Surrogate-model predictions

- monoclinic HfO2, interstitial C neighboring interstitial F: ML-hybrid DFT (HSE06) (remark: shallow levels aren't counted) (-4/-3) thermodynamic transition level above the valence band edge 5.62 eV